Surrogate-model predictions

| compound | theory | remark | work of separation per unit area [J/m²] |
|---|---|---|---|
| P-3m1 Co2AlSi2(0001) on P-3m1 La2O3(01-11) | estimated r2SCAN+rVV10 | this method failed a lab check: work of separation | 1.62 |
| rhombohedral Ni₃S₂(101̄1)/cubic Pd₁₃Te₃(100) | estimated r2SCAN+rVV10 | - | 2.16 |
| orthorhombic Ca₂SiO₄(100)/orthorhombic BaBr₂(100) | estimated r2SCAN+rVV10 | - | 0.63 |
| cubic DyH₂(110)/orthorhombic Mo₂C(010) | estimated r2SCAN+rVV10 | - | 2.81 |
| Cmc21 WP2(010) on P42/nmc Nb4O5(100) | estimated r2SCAN+rVV10 | - | 3.51 |
| Pm-3n Nb3Sn(100) on I4/mcm Ta5Ge3(110) | estimated r2SCAN+rVV10 | - | 4.01 |
| bcc Cr(111)/cubic TaN(100) | estimated r2SCAN+rVV10 | - | 3.33 |
| hexagonal Hf₂S(0001)/monoclinic Ni₃Sn₄(201̄) | estimated r2SCAN+rVV10 | - | 3.41 |
| Pnma Ir3Si4(100) on Pnma NiGe(101) | estimated r2SCAN+rVV10 | - | 3.02 |
| C40 NbGe₂(101̄0)/pyrite-type PdSb₂(100) | estimated r2SCAN+rVV10 | - | 1.85 |
| orthorhombic In₄Se₃(010)/orthorhombic Sr₃Sn₂O₇(100) | estimated r2SCAN+rVV10 | - | 0.43 |
| tetragonal Sr₃Ti₂O₇(001)/tetragonal SrWO₄(001) | estimated r2SCAN+rVV10 | - | 0.79 |
| tetragonal Sn(110)/trigonal SrZn₂P₂(0001) | estimated r2SCAN+rVV10 | this method failed a lab check: work of separation | 0.7 |
| Cmcm ZrSi(111) on P63/mmc GaSe(0001) | estimated r2SCAN+rVV10 | this method failed a lab check: work of separation | 0.48 |
| Fm-3m SrSe(100) on Pn-3m Cu2O(111) | estimated r2SCAN+rVV10 | - | 1.08 |
| bcc W(111)/cubic AlAs(111)B | estimated r2SCAN+rVV10 | this method failed a lab check: work of separation | 3.23 |
| hexagonal Ti(0001)/D022 NbGa₃(001) | estimated r2SCAN+rVV10 | - | 4.04 |
| tetragonal RbAlF₄(100)/rhombohedral LiRhO₂(0001) | estimated r2SCAN+rVV10 | - | 0.79 |
| AuCu3-type TmIn₃(100)/orthorhombic BaI₂(001) | estimated r2SCAN+rVV10 | this method failed a lab check: work of separation | 0.62 |
| tetragonal CuAl₂(110)/monoclinic MoO₂(101̄) | estimated r2SCAN+rVV10 | - | 2.59 |
| orthorhombic Ir₂Si(010)/Chevrel-phase Mo₃Te₄(101̄1) | estimated r2SCAN+rVV10 | - | 1.34 |
| cubic CaS(100)/orthorhombic InOF(101) | estimated r2SCAN+rVV10 | - | 0.83 |
| antiperovskite Ti₃AlN(111)/cubic SrS(100) | estimated r2SCAN+rVV10 | this method failed a lab check: work of separation | 0.96 |
| tetragonal Ir₃Si(101)/trigonal ZrTe₂(0001) | estimated r2SCAN+rVV10 | - | 1.13 |
| Pnma Cr3C2(001) on P63mc ZnO(11-20) | estimated r2SCAN+rVV10 | this method failed a lab check: work of separation | 2.76 |
| tetragonal GeO₂(100)/brownmillerite Ba₂In₂O₅(100) | estimated r2SCAN+rVV10 | - | 1.63 |
| tetragonal Y₂BiO₂(101)/AlB2-type YSi₂(112̄0) | estimated r2SCAN+rVV10 | - | 1.2 |
| orthorhombic Cu₂GeTe₃(010)/α-Ga(100) | estimated r2SCAN+rVV10 | - | 0.65 |
| cubic PbTiO₃(100)/cubic RuS₂(100) | estimated r2SCAN+rVV10 | - | 1.09 |
| cubic TbHg(111)/rhombohedral B₆P(011̄2) | estimated r2SCAN+rVV10 | this method failed a lab check: work of separation | 3.02 |
| tetragonal Nb₅Si₃(101)/trigonal Ti₂O(101̄0) | estimated r2SCAN+rVV10 | - | 4.85 |
| rhombohedral ZnTiO₃(101̄4)/cubic C(100) | estimated r2SCAN+rVV10 | - | 1.83 |